In2Os (Fm-3m, no. 225), neutral Vac(In), In-rich conditions; ML-r²SCAN; E_f: 1.86 eV
Cr5Se6Te2 (C2/m, no. 12), neutral Vac(Se), Se-rich conditions; ML-r2SCAN+rVV10; E_f: 2.32 eV
F9N3Ni (Ima2, no. 46), neutral Vac(N), N-rich conditions; ML-r2SCAN+U; E_f: 2.58 eV
N8TaTi4Zr (Amm2, no. 38), neutral Vac(N), N-rich conditions; ML-r²SCAN; E_f: 2.31 eV
CrCuS4Ta (Imma, no. 74), neutral Vac(Cr), Cr-rich conditions; ML-r²SCAN; E_f: 3.30 eV
Au3Sn11 (Cm, no. 8), neutral Vac(Sn), Sn-rich conditions; ML-r²SCAN; E_f: 0.30 eV
RhSn (Fdd2, no. 43), neutral Vac(Rh), Rh-rich conditions; ML-r²SCAN; E_f: 1.15 eV
In6Ni4Pt6Sb3TeY10 (P1, no. 1), neutral Vac(In), In-rich conditions; ML-r²SCAN; E_f: 2.51 eV
S2Y4Zn (Cmcm, no. 63), neutral Vac(Y), Y-rich conditions; ML-r2SCAN+rVV10; E_f: 2.04 eV
InO3Ru (P2/c, no. 13), neutral Vac(In), In-rich conditions; ML-r²SCAN; E_f: 2.42 eV
ZrIn2 (I41/amd), neutral In vacancy, In-rich; ML-r²SCAN; E_f: 1.23 eV
Mn7Pt9 (I4/mmm, no. 139), neutral Vac(Pt), Pt-rich conditions; ML-r²SCAN; E_f: 1.91 eV
SmIr3P (I4mm), neutral Ir vacancy, Ir-rich; ML-r²SCAN; E_f: 0.81 eV
Cu7Sn16Zr6 (Fm-3m, no. 225), neutral Vac(Cu), Cu-rich conditions; ML-r²SCAN; E_f: -0.02 eV
Na2O10UW2 (P-1, no. 2), neutral Vac(O), O-rich conditions; ML-r²SCAN; E_f: 3.61 eV
Li2Mo3S4 (P-1, no. 2), neutral Vac(S), S-rich conditions; ML-r²SCAN; E_f: 3.63 eV